These calculated values have been blurred a little, so none is exact.

If you need the solute-vacancy binding energy (positive when binding is favorable) for diffusion of the Zn<sub>Au</sub>-V<sub>Au</sub> complex in fcc Au, approximate r2SCAN gives about 0.03 eV.
The approximate r2SCAN solute-vacancy binding energy (positive when binding is favorable) for diffusion of the Ni<sub>Ta</sub>-V<sub>Ta</sub> complex in bcc Ta is about 0.3 eV.
If you need the solute-vacancy binding energy (positive when binding is favorable) for diffusion of the Co<sub>Pt</sub>-V<sub>Pt</sub> complex in fcc Pt (remark: In r2SCAN the guest polarises the host, so that the supercell has 24 Bohr magnetons at the lowest form, and 20 at the saddle; The program warned of saddle_point at the lowest form or on the highest hop, so an electronic state may not be the lowest), approximate r2SCAN gives about 0.04 eV.
The approximate r2SCAN value of the solute-vacancy binding energy (positive when binding is favorable) for diffusion of the Ni<sub>Ti</sub>-V<sub>Ti</sub> complex in hcp Ti is 0.1 eV.
With approximate r2SCAN, the solute-vacancy binding energy (positive when binding is favorable) for diffusion of the Re<sub>Pt</sub>-V<sub>Pt</sub> complex in fcc Pt is about 0.12 eV.
In this work, the solute-vacancy binding energy (positive when binding is favorable) for diffusion of the Al<sub>Cu</sub>-V<sub>Cu</sub> complex in fcc Cu at the approximate r2SCAN level is about 0.06 eV.
In the case of diffusion of the Ta<sub>Rh</sub>-V<sub>Rh</sub> complex in fcc Rh, the solute-vacancy binding energy (positive when binding is favorable) from approximate r2SCAN is -0.01 eV.
In the case of Mn migration by the vacancy mechanism in Cu (Fm-3m, fcc, on Cu's site, paired with a vacancy of Cu), the solute-vacancy binding energy (positive when binding is favorable) from approximate r2SCAN is 0.02 eV.
With approximate r2SCAN, the solute-vacancy binding energy (positive when binding is favorable) for diffusion of the Ti<sub>Au</sub>-V<sub>Au</sub> complex in fcc Au is about 0.0 eV.
Turning to Si migration by the vacancy mechanism in Mo (Im-3m, bcc, on Mo's site, paired with a vacancy of Mo), the approximate r2SCAN solute-vacancy binding energy (positive when binding is favorable) amounts to 0.23 eV.
[approximate r2SCAN] The solute-vacancy binding energy (positive when binding is favorable) for W migration by the vacancy mechanism in Al (Fm-3m, fcc, on Al's site, paired with a vacancy of Al) is about 0.17 eV.
We report the approximate r2SCAN solute-vacancy binding energy (positive when binding is favorable) for vanadium migration by the vacancy mechanism in Rh (Fm-3m, fcc, on Rh's site, paired with a vacancy of Rh) as -0.1 eV.
Result for diffusion of the Mo<sub>Ta</sub>-V<sub>Ta</sub> complex in bcc Ta, approximate r2SCAN level, solute-vacancy binding energy (positive when binding is favorable): 0.17 eV.
For diffusion of the Al<sub>Mo</sub>-V<sub>Mo</sub> complex in bcc Mo, approximate r2SCAN gives the solute-vacancy binding energy (positive when binding is favorable) as 0.1 eV.
Using approximate r2SCAN, we find that the solute-vacancy binding energy (positive when binding is favorable) for diffusion of the Pt<sub>Ag</sub>-V<sub>Ag</sub> complex in fcc Ag is about 0.1 eV.
For Pd migration by the vacancy mechanism in Nb (Im-3m, bcc, on Nb's site, paired with a vacancy of Nb), the approximate r2SCAN solute-vacancy binding energy (positive when binding is favorable) is about 0.14 eV.
